Crystal	Method	Mass density [g cm⁻³]
As-Se-S-Ge glass (31 at.% Se, 22 at.% S and 13 at.% Ge, balance As)	an ML model of a learned potential	3.74
amorphous Si50Ta33Y17 oxynitride with 36% N	an ML model of a learned potential	5.14
Se-S-Ga-Te glass (23 at.% S, 20 at.% Ga and 14 at.% Te, balance Se)	an ML model of a learned potential	4.27
SiScTaON glass (23.5 at.% Si, 10.5 at.% Sc, 3.4 at.% Ta, 45.7 at.% O and 16.9 at.% N)	an ML model of a learned potential	3.45
silicon yttrium scandium aluminum oxide glass (Si0.41Y0.35Sc0.17Al0.07O1.705)	an ML model of a learned potential	3.69
lanthanum silicon tantalum oxide glass (La0.41Si0.32Ta0.27O1.93)	an ML model of a learned potential	5.64
Se-Ge-Te glass (25 at.% Ge and 20 at.% Te, balance Se)	an ML model of a learned potential	4.32
ScLaON glass (27.1 at.% Sc, 17.3 at.% La, 33.3 at.% O and 22.2 at.% N)	an ML model of a learned potential	4.87
magnesium silicon scandium oxide glass (Mg0.48Si0.27Sc0.25O1.395)	an ML model of a learned potential	3.08
aluminum silicon strontium oxide glass (Al0.48Si0.26Sr0.26O1.5)	an ML model of a learned potential	3.16
Se-S-Sb-Si-Ge glass (22 at.% S, 19 at.% Sb, 17 at.% Si and 8 at.% Ge, balance Se)	an ML model of a learned potential	3.65
amorphous La67Ga33 oxide	an ML model of a learned potential	5.52